Estimates, from a fitted model

# ML-estimated lattice constant a [Å]; ML-estimated total thermal conductivity [W/m·K]
GdIr2SiGe (I4/mmm), 4.478, 15
tetragonal Sm₄Ge₂S₃O₇ (I4₁/amd, No. 141), 10.55, 2.3